Ge3Mn2OTa3(11-22) surface in No. 193 by ML-r2SCAN+rVV10 => E_surf 1.70 J m⁻²
AsSnTe(201) surface in No. 12 by ML-r2SCAN+rVV10 => E_surf 0.28 J m⁻²
La2Mg3N9Ta3(11-22) surface in No. 143 by ML-r2SCAN meta-GGA => E_surf 1.50 J m⁻²
AgBaMg(11-20) surface in No. 189 by ML-r2SCAN meta-GGA => E_surf 0.53 J m⁻²